Estimated by a model fitted to DFT

We ran estimated r2SCAN+rVV10 on Mo₃Si(100) covered by Nb₄O₅(100) and found that its work of separation is 4.39 J/m². When R-3m Sb(0001) on C2/m TiO(20-1) is calculated with estimated r2SCAN+rVV10, the work of separation is 1.07 J/m². When Ti₃InN(100) covered by ScPt₃(100) is calculated with estimated r2SCAN+rVV10, the work of separation is 4.3 J/m². We ran estimated r2SCAN+rVV10 on P21/c Co2Al9(101) on Cmcm DyCl3(001) (remark: this method failed a lab check: work of separation) and found that its work of separation is 0.62 J/m². When LaSeF(101̄0) covered by Ta₂Si(101) is calculated with estimated r2SCAN+rVV10 (remark: this method failed a lab check: work of separation), the work of separation is 0.87 J/m². When NbTe₄(100) covered by Ca(111) is calculated with estimated r2SCAN+rVV10, the work of separation is 1.99 J/m². When Pnnm PtGe2(110) on Pm-3m BaSnO3(110) is calculated with estimated r2SCAN+rVV10 (remark: this method failed a lab check: work of separation), the work of separation is 1.6 J/m². We ran estimated r2SCAN+rVV10 on ZrSi₂(010) covered by TbAs(100) and found that its work of separation is 1.97 J/m². We ran estimated r2SCAN+rVV10 on TiAl₃(101) covered by Er(101̄1) and found that its work of separation is 2.92 J/m². We ran estimated r2SCAN+rVV10 on bcc W(110) covered by Hf₅Al₃N(101̄0) and found that its work of separation is 5.01 J/m². We ran estimated r2SCAN+rVV10 on RuTe₂(110) covered by hexagonal La(0001) (remark: this method failed a lab check: work of separation) and found that its work of separation is 2.75 J/m². When Pb(111) covered by V₈N(110) is calculated with estimated r2SCAN+rVV10, the work of separation is 2.63 J/m². When R-3m Ba3P2O8(0001) on Cmc21 Mg2PN3(100) is calculated with estimated r2SCAN+rVV10, the work of separation is 0.77 J/m². When Sr₃Ti₂O₇(001) covered by LaZn(100) is calculated with estimated r2SCAN+rVV10 (remark: this method failed a lab check: work of separation), the work of separation is 1.64 J/m². We ran estimated r2SCAN+rVV10 on Zn₂PN₃(100) covered by LiPd(0001) (remark: this method failed a lab check: work of separation) and found that its work of separation is 1.63 J/m². When NaH(100) covered by Nb₃Si₂(110) is calculated with estimated r2SCAN+rVV10 (remark: this method failed a lab check: work of separation), the work of separation is 1.02 J/m². We ran estimated r2SCAN+rVV10 on PtF₄(100) covered by SnNb₂O₆(100) and found that its work of separation is 1.47 J/m². We ran estimated r2SCAN+rVV10 on PrMg₂(111) covered by Hf₃Te₂(001) and found that its work of separation is 1.12 J/m². We ran estimated r2SCAN+rVV10 on CdAs₂O₆(101̄0) covered by MgTe₂(100) and found that its work of separation is 1.01 J/m². We ran estimated r2SCAN+rVV10 on cubic CsPbBr₃(110) covered by hexagonal MoS₂(0001) and found that its work of separation is 0.22 J/m². When SiC(110) [F4̄3m] covered by PdCu₃(110) is calculated with estimated r2SCAN+rVV10 (remark: this method failed a lab check: work of separation), the work of separation is 2.9 J/m². We ran estimated r2SCAN+rVV10 on Pnma SrCaGe(100) on Pnma Sr2Sn(001) and found that its work of separation is 0.85 J/m². When Fm-3m LaN(100) on Fm-3m ScN(100) is calculated with estimated r2SCAN+rVV10, the work of separation is 0.76 J/m². We ran estimated r2SCAN+rVV10 on Ni(001) on TaN(110) (rock salt structure) (remark: this method has passed no lab check, and failed one on pairs that react) and found that its work of separation is 4.03 J/m².